Approximate values from a learned model for known or invented materials (not simulated directly):

| compound | space group | method | result |
|---|---|---|---|
| tetragonal TiNbAu | P4/nmm | ML-r2SCAN | bulk modulus B 161 GPa |
| tetragonal Sr3Sn2N3 (001) | I4/mmm | ML-r2SCAN | work function 3.5 eV |